Estimated by a model fitted to DFT

hexagonal GaN, nearest-neighbor pair of interstitial carbon and yttrium substituting for gallium by surrogate HSE06 (remark: shallow levels aren't counted) -> ε(+1/0) above the valence band maximum 1.85 eV